Machine-learning estimates, not calculations

| compound | space group | case | functional | remark | result |
|---|---|---|---|---|---|
| Ru | P63/mmc | Ca migration by the vacancy mechanism, hcp, on Ru's site, paired with a vacancy of Ru | estimated r2SCAN meta-GGA | - | migration barrier 2.49 eV |
| diamond cubic Si | - | interstitial Li complexed with interstitial F | estimated HSE06 hybrid DFT | - | complex binding energy ((F_i-Li_i)•• from F_i• + Li_i•, positive if bound) -0.14 eV |
| β-SiC | - | interstitial H complexed with substitutional S on the C site | surrogate HSE06 hybrid DFT | shallow levels aren't counted | (+3/+1) defect level above the top of the valence band 0.58 eV |
| α-quartz GeO2 | P3121 | Cu hopping between interstitial positions, q=0 | ML-r2SCAN meta-GGA | - | migration barrier 0.27 eV |
| YF3 | Pnma | S migration by the vacancy mechanism, orthorhombic, on F's site, paired with a vacancy of F, charge 0 | ML-r2SCAN meta-GGA | - | migration barrier 1.19 eV |
| β-Si3N4 | P63/m | Ga on Si's site next to Y on Si's site | estimated HSE06 hybrid DFT | shallow levels aren't counted | (0/−1) defect level above the top of the valence band 0.84 eV |
| monoclinic ZrO2 | P21/c | Fe on Zr's site next to Ge on Zr's site | ML-HSE06 hybrid DFT | - | complex binding energy ((Fe_Zr-Ge_Zr)× from Fe_Zr× + Ge_Zr×, positive if bound) 0.23 eV |
| zinc blende GaSb | - | Ga-site vacancy complexed with substitutional W on the Ga site | ML-predicted HSE06 hybrid DFT | - | complex binding energy (neutral pair from neutral constituents, positive if bound) 0.97 eV |
| periclase (MgO) | - | substitutional Ga on the Mg site complexed with substitutional As on the O site | surrogate HSE06 hybrid DFT | - | complex binding energy ((As_O-Ga_Mg)••• from As_O•• + Ga_Mg•, positive if bound) -0.36 eV |
| monoclinic HfO2 | P21/c | Fe on Hf's site next to W on Hf's site | ML-estimated HSE06 hybrid DFT | shallow levels aren't counted | (−2/−3) defect level above the top of the valence band 5.33 eV |
| rutile SnO2 | P42/mnm | Sb hopping between interstitial positions, q=-1 | ML-predicted r2SCAN meta-GGA | - | migration barrier 0.78 eV |
| molybdenite (MoS2) | P63/mmc | interstitial K complexed with substitutional O on the S site | ML-predicted HSE06 hybrid DFT | - | complex binding energy ((O_S-K_i)• from O_S× + K_i•, positive if bound) 0.18 eV |